Machine-learning estimates, not calculations

{"compound": "α-Al2O3", "system": "1NN complex of Na on the Al sublattice with one Si atom in place of a host Al atom", "method": "ML-HSE06", "binding energy for E_F pinned at mid-gap [eV]": 1.12}
{"compound": "beta-Ga2O3", "space_group": "C2/m", "system": "Be_Ga substitutional defect paired with an interstitial Ni atom at nearest-neighbour distance", "method": "surrogate HSE06", "binding energy of the -1 complex [eV]": 0.58}
{"compound": "zinc-blende BAs", "system": "complex of a Ba_B substitution and germanium in place of one boron atom", "method": "ML-HSE06", "charge-conserving binding energy for Ba_B(+1) + Ge_B(+1) → Ba_B–Ge_B(+2) [eV]": -0.19}
{"compound": "4H-SiC", "system": "single Si vacancy with the La-on-Si substitution as its nearest neighbour", "method": "ML-estimated HSE06", "binding energy, neutral complex from neutral partners [eV]": 2.2}
{"compound": "zinc-blende CdTe", "system": "O_Te-Mn_i pair", "method": "ML-estimated HSE06", "remark": "shallow levels aren't counted", "ε(+1/0) above the valence band maximum [eV]": 1.32}
{"compound": "HfO2", "system": "interstitial Ru in charge state 0, monoclinic", "method": "estimated HSE06", "migration barrier [eV]": 2.62}
{"compound": "beta-Si3N4", "system": "O-on-N substitution directly beside Fe at a site normally held by Si", "method": "surrogate HSE06", "binding energy associated with Fe_Si(-2) + O_N(-1) → Fe_Si–O_N(-3) [eV]": 0.07}
{"compound": "bixbyite Y2O3", "system": "Be_Y-Se_O pair", "method": "ML-predicted HSE06", "binding energy at E_F = mid-gap [eV]": 1.33}
{"compound": "bixbyite In2O3", "system": "C_O-Na_i complex", "method": "estimated HSE06", "remark": "shallow levels aren't counted", "CBM-referenced depth of ε(+3/+1) [eV]": 0.28}
{"compound": "diamond cubic Si", "space_group": "Fd-3m", "system": "O interstitial paired with a single O interstitial at nearest-neighbour distance", "method": "ML-predicted HSE06", "energy released by the reaction O_i(0) + O_i(0) → O_i–O_i(0) [eV]": 0.64}
{"compound": "wurtzite AlN", "system": "extra C atom between lattice sites paired with substitutional O on the N site at nearest-neighbour distance", "method": "ML-predicted HSE06", "remark": "shallow levels aren't counted", "+5/+3 transition level relative to the CBM (downward) [eV]": 5.6}
{"compound": "zinc-blende ZnSe", "system": "bromine on the selenium site paired with carbon replacing a zinc atom", "method": "ML-estimated HSE06", "remark": "shallow levels aren't counted", "+1/-1 level, VBM-referenced [eV]": 1.76}
{"compound": "wurtzite BeO", "system": "nearest-neighbour configuration of the In_Be substitutional defect and N substituting for O", "method": "surrogate HSE06", "complex binding energy with E_F at the valence band's top [eV]": -1.08}
{"compound": "Rh", "space_group": "Fm-3m", "system": "rhenium hopping via vacancies, fcc, on Rh's site, paired with a vacancy of Rh", "method": "ML-r2SCAN", "rate-limiting migration barrier [eV]": 2.01}
{"compound": "hafnon, HfSiO4", "system": "Mg at a site normally held by Hf as a nearest neighbour of Nb substituting for Si", "method": "surrogate HSE06", "remark": "shallow levels aren't counted", "transition level above valence band (-1/-2) [eV]": 5.42}
{"compound": "rutile TiO2", "system": "K on the Ti site paired with La substituting for Ti", "method": "estimated HSE06", "remark": "shallow levels aren't counted", "transition level above valence band (+1/0) [eV]": 0.45}
{"compound": "baddeleyite (ZrO2)", "system": "Si substituting for Zr paired with a Fe_i interstitial", "method": "ML-estimated HSE06", "binding energy evaluated at the conduction band's bottom [eV]": 0.79}
{"compound": "2H-WSe2", "system": "Al_W-Ti_W pair", "method": "ML-estimated HSE06", "remark": "shallow levels aren't counted", "energy of the -2/-3 transition above the valence band top [eV]": 0.91}
{"compound": "alpha-GaN", "system": "Te on the N site beside C at a N site", "method": "surrogate HSE06", "reaction energy gain for C_N(-1) + Te_N(+1) → C_N–Te_N(0) [eV]": 0.63}
{"compound": "HfZrO4", "space_group": "Pc", "system": "C on Hf's site next to Re on Hf's site, an ordered alloy", "method": "estimated HSE06", "remark": "shallow levels aren't counted", "(-4/-5) level measured from the valence band maximum [eV]": 5.13}
{"compound": "GeO2", "system": "S interstitial carrying total charge -2, rutile", "method": "estimated HSE06", "migration energy [eV]": 0.56}
{"compound": "MgO", "space_group": "Fm-3m", "system": "first-neighbour pair formed by As on the Mg sublattice and the F_i defect", "method": "ML-estimated HSE06", "equilibrium binding energy at the valence band's top [eV]": 0.04}
{"compound": "wurtzite ZnO", "space_group": "P63mc", "system": "V_Zn defect directly beside the K interstitial", "method": "surrogate HSE06", "binding energy, neutral complex from neutral partners [eV]": 3.63}